Estimates only: a machine-learned model predicted what each named method would give, and no value below is a calculation or measurement. Some random noise has been added.

The table lists the surrogate r2SCAN interface segregation energy (referenced to the dopant inside the semiconductor, negative if the best interface site attracts it) for a single Sn atom replacing Ge located at the Ge(111)/VSn2 (relaxed from COD 1528218) boundary (remark: an idealized interface) as -0.5 eV.
Entry for O at an interstitial site where AuGa2 (fluorite type) meets SiGe(001) (remark: an idealized interface): surrogate r2SCAN interfacial segregation energy = -1.0 eV.
The dopant segregation energy (positive if the dopant prefers the semiconductor interior to every interface site) for the Zn_Si substitutional defect at the interface of SiGe(001) with an overlayer of LaIr2 (remark: an idealized interface), according to surrogate r2SCAN, is -1.2 eV.
System: an interface between Pb and Si(111) containing the Zr_i defect (remark: an idealized interface); functional: surrogate r2SCAN; interfacial segregation energy (energy at the preferred interface site, taking the semiconductor interior as zero): about -2.2 eV.
